Learned estimates of DFT results (not first-principles results):

When AlTe [#12] is calculated with ML-r2SCAN+rVV10, the average electron effective mass is 0.4 m0. When ReCoRa₂O₆ [#225] is calculated with ML-r2SCAN+U, the average electron effective mass is 2.6 m0. We ran ML-r2SCAN on W₂MoGa₄Al₂O₁₅ [#58] and found that its average electron effective mass is 1.5 m0. When Pr2Be2SiO7 [P-421m] is calculated with ML-r2SCAN, the average electron effective mass is 1.0 m0. When MnSe2O6F2 [P-3] is calculated with ML-r2SCAN+U+rVV10, the average electron effective mass is 1.3 m0. We ran ML-r2SCAN on Ca₂TeO₅ [#14] and found that its average electron effective mass is 0.6 m0. When Rb8Tl4Ag3Sb6Au3 [C2/m] is calculated with ML-r2SCAN+rVV10, the average electron effective mass is 0.4 m0. When BeKBO₃ [#198] is calculated with ML-r2SCAN, the average electron effective mass is 0.6 m0. We ran ML-r2SCAN on GaBaLu₃S₇ [#173] and found that its average electron effective mass is 1.0 m0. When SrNa₃TeI₉ [#2] is calculated with ML-r2SCAN+rVV10, the average electron effective mass is 1.3 m0. When CuNbLi₂Cl₉ [#74] is calculated with ML-r2SCAN+rVV10, the average electron effective mass is 9 m0. When ZnTm₂Se₄ [#227] is calculated with ML-r2SCAN+rVV10, the average electron effective mass is 0.19 m0. When BP [F-43m] is calculated with ML-r2SCAN, without spin-orbit coupling, over all directions, the average electron effective mass is 0.3 m0. When BiAlZnS₄ [#82] is calculated with ML-r2SCAN, the average electron effective mass is 0.9 m0. When Nb₂Rb₁₁B₁₈Br₃O₃₆ [#17] is calculated with ML-r2SCAN, the average electron effective mass is 14 m0. We ran ML-r2SCAN on Nb₂K₃O₆F [#11] and found that its average electron effective mass is 1.0 m0.